Machine-learning estimates, not calculations

Ca₂Sn(100) with a NbGa₃(101) overlayer / ML-predicted r2SCAN+rVV10 (remark: this method failed a lab check: work of separation) / work per unit area to separate the interface into two free surfaces 1.6 J/m^2